## Ru₂HfCu (No. 123)
ML-r²SCAN results
absorption of a small sphere in water (700 to 1350 nm): 4.63 μm²/μm³